# Properties predicted by machine learning

ML-r²SCAN+D4 run on monoclinic Nb3Sb5Se16 [No. 8] finished: bulk modulus = 26.6 GPa
ML-r²SCAN+U+rVV10 run on monoclinic CoC2O4·2H2O finished: bulk modulus = 36.9 GPa
ML-PBEsol run on tetragonal Ba3LaO4 [No. 139] finished: bulk modulus = 91 GPa
ML-r2SCAN run on MgPt12In3 [P4/mmm] finished: bulk modulus = 214 GPa
ML-r2SCAN run on tetragonal Al2CoIr2NiZr2 [No. 115] finished: bulk modulus = 190 GPa
ML-r2SCAN run on triclinic Ru7Si8 [No. 1] finished: bulk modulus = 217 GPa
ML-r2SCAN run on tetragonal Ga2MnSi5 [No. 139] finished: bulk modulus = 111 GPa
ML-r2SCAN run on orthorhombic Au10In5Ni2Si4Y [No. 62] finished: bulk modulus = 108 GPa
ML-r2SCAN run on Ba2MgSi2O6(SO4) [Pnma] finished: bulk modulus = 75 GPa
ML-r2SCAN run on tetragonal Cu8ScZn4 [No. 139] finished: bulk modulus = 130 GPa
ML-r2SCAN run on BaCa3Ta3C6N2 [Pm] finished: bulk modulus = 128 GPa
ML-r2SCAN run on Ba2SnAl2Si3S12 [I4/mcm] finished: bulk modulus = 28.8 GPa